NbH2/AlSb(001) interface; ML-r²SCAN with HSE06 band edges (remark: this method failed a lab check); n-type SBH: 0.84 eV
junction between SrSn0.5Ti0.5O3 and K0.5Ag0.5TaO3, strained to La0.5Y0.5ScO3 (001); an ML model of a dielectric-dependent hybrid with spin–orbit coupling (remark: this method failed a lab check); CBM of the second layer relative to the first layer: -1.11 eV
F6 Ga1 Li1 Mg1 (No. 102); ML-r2SCAN meta-GGA; predicted band gap: 7.27 eV
Pnma IrSi(010) on Pnma BeAl2O4(100); ML-r²SCAN+rVV10 with HSE06 band edges (remark: this method failed a lab check); n-type SBH: 4.79 eV
Sn1 Y2 (No. 189), (10-11)-oriented surface; ML-r2SCAN meta-GGA; surface formation energy: 1.07 J/m^2
Cd3 P6 Si1 Zr1 (No. 82), Li at the Cd position, in the growth that favours it most; ML-r²SCAN with HSE06 band edges (remark: further charges may be stable); midgap formation energy: 0.32 eV
Pd2 Ra4 S8 Ti1 (No. 71); ML-HSE06 hybrid DFT; predicted band gap: 1.34 eV
Ag1 Cu2 Y5 (No. 140); ML-r2SCAN meta-GGA; Drude plasma energy ħΩ_p: 2.13 eV